Formula, Space group, Case, Method, Phonon thermal diffusivity [mm²/s]
PbCr₂Hf₂O₉, Cmc2₁, temperature: 300 K, ML-r2SCAN meta-GGA, 1.0
Mg₃CoO₄, Cm, temperature: 300 K, ML-r2SCAN meta-GGA, 16
ZnSnSe2, P3m1, at 300 K, ML-r²SCAN+rVV10, 1.1
ordered ZnTe₀.₇₅Se₀.₂₅, P4̄3m, temperature: 300 K, ML-r²SCAN+rVV10, 9
Ag₂ScInS₄, I4̄, temperature: 300 K, ML-r2SCAN meta-GGA, 0.4
BaPtF6, R-3, at 300 K, ML-r2SCAN meta-GGA, 0.8
ordered Sr₆Sn₀.₇₅Si₀.₂₅O₈, Pm3̄m, temperature: 300 K, ML-r2SCAN meta-GGA, 1.5
K₆Si₅Ag₆S₁₆, Pmm2, temperature: 300 K, ML-r2SCAN meta-GGA, 0.28
ErEu₂O₄I, P4/mmm, temperature: 300 K, ML-r2SCAN meta-GGA, 2.7
CaMgSbF, P4/nmm, at 300 K, ML-r2SCAN meta-GGA, 1.4
ordered Ba₀.₅Sr₀.₅Mg₂Be₂Se₂.₅S₂.₅, P1̄, temperature: 300 K, ML-r²SCAN+rVV10, 1.2